# Properties predicted by machine learning for real and hypothetical materials

ML-r2SCAN run on Ni5AlP in #123 finished: universal elastic anisotropy index = 0.27
ML-r2SCAN run on V2Ga5Sr in Amm2 finished: paramagnetic Curie–Weiss temperature = -371 K